orthorhombic KLiW₂O₄(010) surface [Pmn2₁] | ML-r²SCAN | IP: 1.45 eV